Learned estimates of DFT results for real and hypothetical materials (not first-principles results)

ordered YSb0.25P0.75 (Pmmm, no. 47) was studied in ML-r2SCAN+rVV10, where its ρ·λ equals 95 ×10⁻¹⁶ Ω m².
TaK3Te2Se2 (Fmm2, no. 42) was studied in ML-r2SCAN+rVV10, where its cohesive energy per atom equals 3.80 eV per atom.
Within ML-r2SCAN shifted to the HSE06 gap, Y4GeO8 (Pnma) is found to have a direct absorption coefficient at 589 nm of 0.0 per μm.
ZnPt4Sn2Si3 (P-4m2, no. 115) was studied in ML-r²SCAN, where its real part of the dielectric constant at a wavelength of 633 nm equals -4.3.
AuPd4In14Mg2Sr3 (Amm2, no. 38) was studied in ML-r²SCAN, where its largest principal plasma frequency equals 4.72 eV.
P_Si in cuspidine (Ca4Si2O7F2) (defect formation energy minimized over growth conditions) was studied in ML-r2SCAN with HSE06 band edges (remark: further charges may be stable), where its defect formation energy ΔH_D,q (q = -1, E_F = E_V) equals 6.68 eV.
Ga3RbF8 (P-1, no. 2) was studied in ML-r²SCAN, where its vibrational Helmholtz free energy at 1000 K equals -325 meV/atom.
Li6ClBr5 (P-4c2, no. 116) was studied in ML-r2SCAN+rVV10, where its E_coh (SOC) equals 3.25 eV per atom.